Rb4Na2Sn3S9 (C2/m); ML-r2SCAN; distance to the next conduction band 0.46 eV
CoHgO₄Rh (Imma, orthorhombic); ML-r2SCAN+U; distance to the next conduction band 0.51 eV
AgO₄SSr (I4̄, tetragonal); ML-r2SCAN; distance to the next conduction band 3.65 eV
Ba₄Gd₅N₂₀Pa₅Sr₆ (P1̄, triclinic); ML-r2SCAN; distance to the next conduction band 0.30 eV
Rb3LaBi2O6 (P-3m1); ML-r2SCAN+rVV10; distance to the next conduction band 0.55 eV
Ca₆NP₃ (R3̄, rhombohedral); ML-r2SCAN+rVV10; distance to the next conduction band 0.58 eV
K₂O₆S₂Te (C2/c, monoclinic); ML-r2SCAN; distance to the next conduction band 0.19 eV